{"formula": "Al0.5625Ga0.4375As0.9375P0.0625/Zn0.25Mg0.75S on GaAs(001)", "xc": "ML-HSE06+SOC", "remark": "this method failed a lab check", "electron barrier from the first layer into the second [eV]": -0.05}
{"formula": "amorphous Y57Ti34Bi9 oxide", "xc": "ML-r²SCAN+rVV10", "remark": "a learned potential made the glass", "formation energy [eV/atom]": -3.52}